Estimated by a model fitted to DFT

CsCl(110) with a BiFeO3(11-20) overlayer by surrogate r²SCAN+rVV10 → work of separation 0.6 J/m²
Ca(001) on LiGaO2(010) (β-NaFeO2 type) by surrogate r²SCAN+rVV10 (remark: this method failed a lab check: a work of adhesion's change between two substrates) → work of separation 2.1 J/m²
Pbam Ru5Si3(100) on Pnma Nb2C(100) by surrogate r²SCAN+rVV10 → work of separation 4.96 J/m²
K2HgO2(110) with a Pd2Ge(10-10) overlayer by surrogate r²SCAN+rVV10 (remark: this method failed a lab check: work of separation) → work of separation 1 J/m²
I41/amd YSi2(101) on I4/mmm La2O2Te(102) by surrogate r²SCAN+rVV10 (remark: this method failed a lab check: work of separation) → work of separation 1.08 J/m²
Hf2Ge(211) with a LaZn5(10-10) overlayer by surrogate r²SCAN+rVV10 → work of separation 2.83 J/m²
BAs(110) with a Rb2Se(110) overlayer by surrogate r²SCAN+rVV10 → work of separation 0.64 J/m²
P4/nmm InBi(102) on Cm ScAl3N4(010) [wurtzite (11-20)] by surrogate r²SCAN+rVV10 (remark: this method failed a lab check: work of separation) → work of separation 0.84 J/m²
ThGe(100) with a Ti2GaN(0001) overlayer by surrogate r²SCAN+rVV10 → work of separation 3.1 J/m²
RuP2(001) with an In(101) overlayer by surrogate r²SCAN+rVV10 (remark: this method failed a lab check: work of separation) → work of separation 1.98 J/m²
NbRu(111) with a CoSn2(101) overlayer by surrogate r²SCAN+rVV10 → work of separation 3.46 J/m²
PbTi3O7(001) with a hexagonal BN(0001) overlayer by surrogate r²SCAN+rVV10 → work of separation 0.36 J/m²